All values below are estimates from a machine-learned model of what the named method would give, not calculations or measurements. Some random noise has been added.

At the surrogate r2SCAN+rVV10 level, the interfacial work of separation for Y(0001) on ZrO2(001) (tetragonal zirconia structure) with 1.25 ML of H where the two meet (remark: this method failed a lab check: a work of adhesion's change between two substrates) is about 2.1 J/m².
Checked the surrogate r2SCAN+rVV10 relaxed work of separation (cost per unit area of detaching the film, with the impurity on the more favourable face) for a film of Ta(110) on tetragonal zirconia-type HfO2(001) with Mg at a coverage of 0.90 ML at the interface (remark: this method failed a lab check: a work of adhesion's change between two substrates) and got 1.49 J/m².
With surrogate r2SCAN+rVV10, the relaxed work of adhesion for the V(110)/NiSi2(110) (fluorite structure) boundary decorated with 2.4 Ti atoms per square nanometre (remark: this method has passed no lab check, and failed one on pairs that react) is 3.95 J/m².
What does surrogate r2SCAN+rVV10 give for the relaxed work of separation (impurity left on the energetically preferred surface) of Rh(111)/ZnO(10-10) (wurtzite structure) with a sheet density of 5.0e14 H atoms per cm² between film and substrate (remark: this method failed a lab check: a work of adhesion's change between two substrates)? 1.5 J/m².
Going by surrogate r2SCAN, the separation energy per unit area (after relaxation, impurity kept on the side that minimizes the energy) for the TiAl(101)/rhombohedral trifluoride-type AlF3(01-12) junction incorporating Cl at 0.20 monolayer coverage (remark: not checked against measurements) should be 0.4 J/m².
